Surrogate-model predictions

According to ML-r2SCAN+rVV10, cubic VFeSb(100)/tetragonal CaHCl(001) has a work of separation of 0.49 J/m².